# Learned estimates of DFT results for real and hypothetical materials (not first-principles results)

Q: What does ML-r²SCAN+D3 give for Te-As-Ge-N glass (30 at.% As, 10 at.% Ge and 8 at.% N, balance Te) (remark: a learned potential made the glass)?
A: The ΔE_form is 0.04 eV atom⁻¹.